Surrogate-model predictions

Formula & Space group & System & Functional & Result \\
\hline
BeO & P63mc & interstitial Ge diffusion, wurtzite, charge +4 & ML-estimated r2SCAN & rate-limiting migration barrier 2.77 eV \\
ZnTe & F-43m & interstitial hydrogen diffusion, zinc-blende, charge -1 & ML-HSE06 & activation energy for migration 0.88 eV \\
TiO2 & - & substitutional Zn on the Ti sublattice diffusing with a Ti vacancy carrying total charge -6, anatase & surrogate r2SCAN & migration energy 2.07 eV \\
rhombohedral LaAlO3 & - & Fe interstitial [0] & estimated HSE06 & energy barrier for diffusion (excluding formation) 0.93 eV \\
ZnS & - & Al on Zn moving with a neighbouring V_Zn with charge -1, zinc-blende & ML-predicted r2SCAN & hopping barrier for long-range diffusion 1.63 eV \\
zinc-blende GaAs & - & W atom at an interstitial site with charge +4 & ML-HSE06 & activation energy for migration 1.91 eV \\
3C-SiC & - & interstitial Co in the +3 charge state & ML-predicted r2SCAN & rate-limiting migration barrier 3.44 eV \\
Co & - & Y(Co) diffusing via V(Co), hcp & estimated r2SCAN & hopping barrier for long-range diffusion 1.33 eV \\
wurtzite ZnO & - & mobile interstitial S [+4] & ML-HSE06 & migration barrier 1.66 eV \\
θ-Al2O3 & - & interstitial Fe atoms in charge state 0 & surrogate HSE06 & migration barrier 0.14 eV \\
Al & Fm-3m & Fe migration by the vacancy mechanism, fcc, on Al's site, paired with a vacancy of Al & ML-estimated r2SCAN & hopping barrier for long-range diffusion 1.04 eV \\
MgO & - & Fe in interstitial configuration, q = +1, rock-salt & ML-predicted HSE06 & energy barrier for diffusion (excluding formation) 0.35 eV \\